Rough figures, taken from calculations and perturbed at random

N substituting for O beside a Mg_In substitution in bixbyite In2O3 (Ia-3) was studied in approximate HSE06 (remark: the host may rearrange around Mg_In–N_O(+4); the host may rearrange around Mg_In(+1); N_O(+5) may not be converged), where its Fermi-level-dependent binding energy at the host's own trapped hole's level equals 1.99 eV.

Within approximate HSE06, a nearest-neighbor pair of Zr in place of one Al atom and C in place of one O atom in alpha-Al2O3 is found to have a pair binding energy at total charge +2 of -0.05 eV.

Within approximate HSE06, the first-neighbour pair formed by Nb substituting for Hf and the Al-on-Hf substitution in monoclinic HfO2 is found to have a fixed-charge binding energy for Al_Hf(-1) + Nb_Hf(0) → Al_Hf–Nb_Hf(-1) of 0.21 eV.

Within approximate HSE06, an empty P lattice site adjacent to substitutional S on the P site in zinc-blende GaP (F-43m) (remark: S_P–v_P(-1) can rearrange into a lower defect; the host may rearrange around S_P–v_P(-1); S_P–v_P can rearrange into a lower defect; v_P can rearrange into a lower defect) is found to have a binding energy associated with S_P(+1) + v_P(-2) → S_P–v_P(-1) of 1.08 eV.

A nearest-neighbor pair of fluorine in place of one nitrogen atom and an aluminum atom occupying a gallium site in wurtzite GaN was studied in approximate HSE06, where its charge-conserving binding energy for Al_Ga(0) + F_N(0) → Al_Ga–F_N(0) equals 0.93 eV.

The C_O-Ge_Ga complex in β-Ga2O3 (C2/m) was studied in approximate HSE06, where its binding energy (positive if they attract) (C_O(-1) + Ge_Ga(+1) → C_O–Ge_Ga(0)) equals 1.42 eV.

Within approximate HSE06, one Zn atom in place of a host Ga atom as a nearest neighbour of Sn substituting for Ga in crystalline InGaZnO4, with Ga and Zn ordered in rows is found to have a complex binding energy with E_F at the conduction band's bottom of 0.63 eV.

Cl on O's site next to Sr on Zr's site in monoclinic ZrO2 was studied in approximate HSE06, where its binding energy of the pair in charge state -1 equals 1.02 eV.

O at a site normally held by P and O at a site normally held by P side by side in zinc-blende InP was studied in approximate HSE06, where its binding energy for O_P(+1) + O_P(+1) → O_P–O_P(+2) equals -0.15 eV.

A complex of substitutional Ge on the C sublattice and interstitial C in C (Fd-3m) was studied in approximate HSE06 (remark: Ge_C–C_i(-2) may not be converged), where its binding energy (Fermi level at the conduction band's bottom) equals 2.69 eV.

Within approximate HSE06, Re on the W sublattice in the first coordination shell of the O-on-S substitution in bulk 2H-WS2 (remark: the donor level of Re_W is probably too deep) is found to have a reaction energy gain for O_S(0) + Re_W(0) → O_S–Re_W(0) of -0.09 eV.

A vacancy of N next to interstitial H in beta-Si3N4 was studied in approximate HSE06, where its binding energy (attraction positive) for v_N(-2) + H_i(-1) → v_N–H_i(-3) equals 0.63 eV.

The 1NN complex of a single P atom replacing Ge with H at an interstitial site in quartz-type GeO2 was studied in approximate HSE06 (remark: the host may rearrange around P_Ge–H_i(0)), where its charge-neutral pair binding energy equals 2.21 eV.

A complex of a hydrogen atom at an interstitial site and a hydrogen interstitial in bixbyite Y2O3 was studied in approximate HSE06, where its reaction energy gain for H_i(-1) + H_i(-1) → H_i–H_i(-2) equals -0.21 eV.

Substitutional gallium on the silicon sublattice paired with a vacant carbon site in 4H-SiC (P63mc) was studied in approximate HSE06, where its complex binding energy for total charge -1 equals 0.98 eV.

Ag on the Cd sublattice immediately neighbouring substitutional Na on the Cd site in zinc-blende CdTe was studied in approximate HSE06, where its binding energy in the neutral charge state equals 0.54 eV.